# ML estimates (not simulated directly)

| Formula | Theory | Remark | Result |
|---|---|---|---|
| Si1−xGex (x = 0.25)/Si1−xGex (x = 0.9375) heterostructure on a (110) Si0.8125Ge0.1875 substrate | ML-HSE06 + SOC | this method failed a lab check | electron barrier from the first layer into the second 0.16 eV |
| cubic CsH(100) covered by cubic PbSe(100) | ML-r²SCAN+rVV10 with HSE06 band edges | - | valence offset (film less substrate) 1.38 eV |